ML estimates

According to ML-r2SCAN+rVV10, with HSE06's ε∞, Mg₄HgS₅ (Cmc2₁) has a static ε_r of 7.9.

At the ML-r²SCAN level, BaBeSe2 (I-42d) shows a static ε_r of 13.1.

According to ML-r2SCAN and r2SCAN+rVV10, KLiSe (Pnma) has a static ε_r of 7.8.

At the ML-r2SCAN+U, with HSE06's ε∞ level, CoCl₂·4H₂O (P2₁/c) shows a static ε_r of 5.65.

At the ML-r2SCANh level, PbBiF₇ (P2₁) shows a static ε_r of 13.6.

At the ML-HSE06+D3 level, AsSI (R3m) shows a static ε_r of 62.2.

At the ML-r2SCAN+U and HSE06 level, KFeN2O7 (P21/c) shows a static ε_r of 6.8.

At the ML-r²SCAN level, Li₂Mo₃S₄ (P1) shows a static ε_r of 16.0.

At the ML-r2SCAN+U and HSE06 level, CuPdO2 (P2/m) shows a static ε_r of 9.9.

At the ML-HSE level, Ba₄CuIrSO₁₁ (Pm) shows a static ε_r of 13.4.

At the ML-r2SCAN and r2SCAN+rVV10 level, EuBe₂SnS₄ (P2₁/c) shows a static ε_r of 15.6.

At the ML-r2SCAN and r2SCAN+rVV10 level, C5H5N3OS (P21/c) shows a static ε_r of 4.47.

At the ML-r2SCAN and r2SCAN+rVV10 level, LiZn₃GaS₅ (P1) shows a static ε_r of 8.1.

According to ML-HSE, Mg₆GeO₈ (Fm3̄m) has a static ε_r of 8.8.

According to ML-r²SCAN, AuScSeS (P3m1) has a static ε_r of 18.2.

At the ML-r2SCAN+U+rVV10 and HSE06 level, Na2Ti3Cl8 (C2/m) shows a static ε_r of 5.09.

At the ML-r2SCAN and r2SCAN+rVV10 level, Zn₃Sn₅Hg₂Se₁₅ (Imm2) shows a static ε_r of 15.1.

According to ML-r2SCANh, SrHfGe₃N₆ (R3̄m) has a static ε_r of 16.0.

At the ML-r²SCAN level, La3YGd4O12 (Pm) shows a static ε_r of 29.4.

According to ML-r²SCAN, Rb₃AgF₄ (Pmn2₁) has a static ε_r of 6.49.

According to ML-r2SCAN and r2SCAN+rVV10, Cd3BeTe4 (I-42m) has a static ε_r of 10.3.

According to ML-HSE, AcNbO4 (P2/c) has a static ε_r of 17.0.

At the ML-r2SCAN+U and HSE06 level, Ni₂NbAlO₆ (Pnma) shows a static ε_r of 14.3.

At the ML-r²SCAN level, LiRhGeO₄ (Imma) shows a static ε_r of 9.3.